compound, symmetry, method, static dielectric constant ε0
CeNi(BO3)2, "R-3, #148", ML-r²SCAN+U and HSE06, 13.3
Ba6TeSe5, "C2/m, #12", ML-r²SCAN and r²SCAN+rVV10, 12.1
K2Pd3S4, "Fddd, #70", ML-r²SCAN and r²SCAN+rVV10, 10.8
Ba2HfTi6Zn2O18, "Cmce, #64", ML-r2SCAN meta-GGA, 34.6
PbOS, "P4/nmm, #129", ML-HSE06 hybrid DFT, 66
NbCaO4, "C2/m, #12", ML-r²SCAN+U and HSE06, 10.6
K2S2, "P-62m, #189", ML-r2SCAN meta-GGA, 5.18
Nd2CuGeSe5, "Pnma, #62", ML-r²SCAN+rVV10, 21.4
BiSbSe3, "P21/m, #11", ML-r²SCAN+rVV10, 65.3
CuFeO(OH)2F, "P-1, #2", ML-r²SCAN+rVV10 and HSE06, 9.3
TlBiGe2O6, "P-1, #2", ML-r2SCAN meta-GGA, 17.9
Ra3ZrHgSeS4, "P1, #1", ML-r²SCAN and r²SCAN+rVV10, 12.6
FePtInO5, "R3m, #160", ML-r²SCAN+U and HSE06, 12.6
YbCrAgF7, P21/c, ML-r2SCAN meta-GGA, 8.2
Li3Cu2Ni7As3O18, "Cmcm, #63", ML-r²SCAN+U and HSE06, 10.1
TiTcO4, "P2/c, #13", ML-r2SCAN meta-GGA, 38.8
Sr7Al6HfO18, "R-3, #148", ML-r2SCAN meta-GGA, 13.0
KCuPuS3, "Cmcm, #63", ML-r²SCAN and r²SCAN+rVV10, 13.7
Li9In2BTe9, "P-1, #2", ML-r2SCAN meta-GGA, 9.5
Nd4O4Te3, "Amm2, #38", ML-r2SCAN meta-GGA, 25.7
CaHfGe2O7, "C2, #5", ML-r2SCAN meta-GGA, 13.9
Ta2NiRuSn2, "I-42d, #122", ML-r2SCAN meta-GGA, 31.1
Rb2VMgF6, I4/mmm, "ML-r²SCAN+U, with HSE06's ε∞", 5.99
C26H36Cd2N2Se6, P-1, ML-r²SCAN and r²SCAN+rVV10, 4.42